Estimates for ideal, clean interfaces

Task: estimate the ML-r2SCAN+rVV10 result for rhombohedral KLaO2(0001) with an A15 Nb3Au(111) overlayer (remark: this method failed a lab check: work of separation).
Answer: interfacial work of separation 0.5 J/m²

Q: What does ML-r2SCAN+rVV10 give for fluorite CaF2(110) with a B2 ErMg(111) overlayer (remark: this method failed a lab check: work of separation)?
A: The interfacial work of separation is 0.98 J/m².

Task: estimate the ML-r2SCAN+rVV10 result for hexagonal ScB2(10-11) with a cubic Cu3Au(111) overlayer.
Answer: interfacial work of separation 3.02 J/m²

Task: estimate the ML-r2SCAN+rVV10 result for a film of Ir(001) on B-terminated aluminium diboride-type ScB2(11−21) (remark: this method has passed no lab check, and failed one on pairs that react).
Answer: interfacial work of separation 5.89 J/m²

Q: What does ML-r2SCAN+rVV10 give for marcasite-type CuSe2(101) with a tetragonal PdHg(101) overlayer?
A: The interfacial work of separation is 0.99 J/m².

Task: estimate the ML-r2SCAN+rVV10 result for P63/mmc WSe2(0001) on R-3 CaSnO3(10-14).
Answer: interfacial work of separation 0.38 J/m²

Task: estimate the ML-r2SCAN+rVV10 result for monoclinic GaTe(20-1) with a bcc Mo(110) overlayer (remark: this method failed a lab check: work of separation).
Answer: interfacial work of separation 1.3 J/m²

Q: What does ML-r2SCAN+rVV10 give for cubic Rb2PtCl6(111) with a hexagonal Tm(0001) overlayer (remark: this method failed a lab check: work of separation)?
A: The interfacial work of separation is 2.27 J/m².

Task: estimate the ML-r2SCAN+rVV10 result for P63/mmc PtSb(10-11) on Im-3m Mo(100).
Answer: interfacial work of separation 3.94 J/m²

Q: What does ML-r2SCAN+rVV10 give for Pm-3m Ti3AlC(100) on Fd-3m HfW2(100)?
A: The interfacial work of separation is 4.21 J/m².

Task: estimate the ML-r2SCAN+rVV10 result for hexagonal Re(10-10) with an orthorhombic Y3Ge5(010) overlayer.
Answer: interfacial work of separation 3.2 J/m²

Q: What does ML-r2SCAN+rVV10 give for P63/mmc Ti2AlC(0001) on I4/mmm BaO2(110) (remark: this method failed a lab check: work of separation)?
A: The interfacial work of separation is 6.37 J/m².

Q: What does ML-r2SCAN+rVV10 give for rhombohedral NaNO3(10-14) with a rhombohedral InF3(10-14) overlayer?
A: The interfacial work of separation is 0.96 J/m².

Q: What does ML-r2SCAN+rVV10 give for P63/mmc Ti2AlN(0001) on Pnnm InS(101) (remark: this method failed a lab check: work of separation)?
A: The interfacial work of separation is 3.39 J/m².

Q: What does ML-r2SCAN+rVV10 give for orthorhombic KO(111) with a hexagonal TaSi2(0001) overlayer (remark: this method failed a lab check: work of separation)?
A: The interfacial work of separation is 2.27 J/m².

Q: What does ML-r2SCAN+rVV10 give for tetragonal TiAl(001) with a tetragonal YB4(100) overlayer?
A: The interfacial work of separation is 3.15 J/m².

Q: What does ML-r2SCAN+rVV10 give for orthorhombic Cr3C2(101) with an antiperovskite Ti3AlN(110) overlayer?
A: The interfacial work of separation is 6.05 J/m².

Task: estimate the ML-r2SCAN+rVV10 result for hexagonal BeO(10-10) with a monoclinic TaAs2(10-1) overlayer (remark: this method failed a lab check: work of separation).
Answer: interfacial work of separation 0.42 J/m²

Task: estimate the ML-r2SCAN+rVV10 result for tetragonal W2B(211) with a cubic YP(100) overlayer.
Answer: interfacial work of separation 2.71 J/m²

Task: estimate the ML-r2SCAN+rVV10 result for cubic HfB12(111) with a rhombohedral Ti5Al2C3(0001) overlayer.
Answer: interfacial work of separation 8.38 J/m²

Task: estimate the ML-r2SCAN+rVV10 result for cubic PbSe(111) with a pyrochlore Bi2Ru2O7(111) overlayer (remark: this method failed a lab check: work of separation).
Answer: interfacial work of separation 0.63 J/m²

Q: What does ML-r2SCAN+rVV10 give for cubic Li2AgSb(110) with a rhombohedral NaInSe2(10-14) overlayer?
A: The interfacial work of separation is 0.62 J/m².

Q: What does ML-r2SCAN+rVV10 give for hexagonal AgCoO2(0001) with a cubic VN(100) overlayer (remark: this method failed a lab check: work of separation)?
A: The interfacial work of separation is 1.4 J/m².

Task: estimate the ML-r2SCAN+rVV10 result for R-3c LaCuO3(11-20) on P42/mnm IrO2(100).
Answer: interfacial work of separation 3.29 J/m²